Estimates from a network trained on simulations for known or invented materials (not simulated directly):

ML-HSE06 predicts that NiSbS2Cl in Pc, No. 7 has an estimated minimum direct energy gap of 2.0 eV.
ML-HSE06 predicts that Tl2ThCl6 in P2_1/c, No. 14 has an estimated minimum direct energy gap of 5.5 eV.
ML-r2SCAN+rVV10 predicts that C14H10Co2Cu2O9 in P-1, No. 2 has an estimated minimum direct energy gap of 1.5 eV.
ML-r2SCAN+rVV10 predicts that KYSe4 in P4/nbm, No. 125 has an estimated minimum direct energy gap of 1.7 eV.
ML-HSE06+D3 gives RbCd2Al2SbTe4 in P-421m an estimated minimum direct energy gap of 1.7 eV.
ML-r2SCAN predicts that NaVOF4·H2O in Pna2_1, No. 33 has an estimated minimum direct energy gap of 3.4 eV.
ML-r2SCAN gives Ag32SbO16N15S8 in P1, No. 1 an estimated minimum direct energy gap of 1.0 eV.
ML-HSE06 gives NaTaTeO6 in P41 an estimated minimum direct energy gap of 4.3 eV.